crystal  space group  method  result
Ti13Cr6CaO36  P6_3mc  ML-DFT-r2SCAN  largest atomic moment 2.30 μB
Sn14H18Cl2N2  C2  ML-r2SCAN+rVV10  electron mass (along c) 0.74 m_e